These calculated values have been blurred a little, so none is exact.

The approximate HSE06 data give the migration barrier height along [0 0 1] for nitrogen interstitial migration in orthorhombic YF₃ (3- charge state) (remark: r2SCAN's barrier changed by +0.31 eV from the smaller supercell to the larger, so it may not be converged in the cell's size) as 1.16 eV.
Question: For Al in place of Ga or In at the interface of In0.5Ga0.5P on GaAs(001) (1.56×10¹⁴ per cm²), what is the ΔE_seg (GaAs bulk → interface) in approximate r²SCAN? Answer: about -0.14 eV.
At the approximate HSE06 level, the metastable E_CBM - E(+2/+1) for the carbon–lanthanum complex (CO–LaZr) in m-ZrO₂ is 2.5 eV.
At the approximate HSE06 level, the Eb (neutral pair from neutral constituents, energy cost of separating the pair) for the magnesium–silicon complex (MgAl–SiAl) in rhombohedral perovskite LaAlO₃ is 4.90 eV.
Property: metastable E(+1/0) - E_VBM; system: the boron–nitrogen complex (BSi–NO) in HfSiO₄ (I4₁/amd) (remark: B_Si–N_O(+1) has rearranged away from the named sites); approximate r²SCAN value: about 1.79 eV.
The short answer is that the approximate r²SCAN E(0/−1) - E_VBM for W on Hf's site next to Y on Hf's site in HfZrO4 (Pc, an ordered alloy) is about 3.41 eV.
We report the approximate HSE06 metastable E_CBM - E(0/−1) for the titanium–oxygen complex (Ti_Si–Oᵢ) in 4H-SiC (P6₃mc) as 0.31 eV.
The approximate r²SCAN prediction for the Eb ((Al_Hf–Si_Hf)⁻³ from Al_Hf⁻¹ + Si_Hf⁻², energy cost of separating the pair) of Al on Hf's site next to Si on Hf's site in monoclinic HfO2 (P21/c) (remark: some electrons of Al_Hf–Si_Hf(-3) may be the host's own; some electrons of Si_Hf(-2) may be the host's own) is about -0.25 eV.
According to approximate r2SCAN+rVV10, the unrelaxed work of adhesion for the NiSi₂ (111)/ML HfS₂ junction equals about 0.54 J m⁻².
The conduction band step from the substrate to the film for Fddd Ag2SO4(111) on Fm-3m MgO(100), according to approximate r2SCAN+rVV10 with HSE06 band edges, is about -3.51 eV.
For the vacancy–hydrogen complex (V_Sc–Hᵢ) in C-type Sc₂O₃ (remark: the host may rearrange around v_Sc–H_i(+2); the host may rearrange around v_Sc–H_i(+1)), the E(+2/+1) - E_VBM at the approximate PBE0 level of theory is 1.29 eV.
For trigonal Se (101̄0) on a tetragonal BPO₄ (100) substrate, approximate r2SCAN+rVV10 gives the work of separation as about 0.27 J m⁻².
With the approximate r²SCAN functional, the lowest energy found at a separation of 5.68 Å relative to the nearest-neighbor pair (charge state 0) for C on Ge's site next to Si on Ge's site in diamond-cubic Ge (Fd-3m) works out to about 0.07 eV.
Applied to tin interstitial migration in monoclinic HfO₂ (4+ charge state), approximate r²SCAN gives the migration barrier within the (1̄ 0 2) plane as about 2.40 eV.
This section concerns the calcium–indium complex (CaGa–InGa) in β-Ga₂O₃ (C2/m), whose Eb (neutral pair from neutral constituents, energy cost of separating the pair) in approximate HSE06 is 0.0 eV.
In approximate r2SCAN+rVV10 with HSE06 band edges, the valence band step from the substrate to the film associated with a film of tetragonal GeO₂ (100) on cubic PbSe (100) is about -4.41 eV.
Estimated Eb (neutral pair from neutral constituents, energy cost of separating the pair) for the sulfur–oxygen complex (S_Si–Oᵢ) in diamond cubic Si (Fd3̄m) (approximate HSE06): about 0.46 eV.
For a system consisting of the carbon–fluorine complex (C_O–Fᵢ) in m-ZrO₂ (remark: C_O–F_i can rearrange into a lower defect; F_i can rearrange into a lower defect), the approximate r²SCAN Eb ((C_O–Fᵢ)⁻³ from C_O⁻² + Fᵢ⁻¹, energy cost of separating the pair) is -0.46 eV.
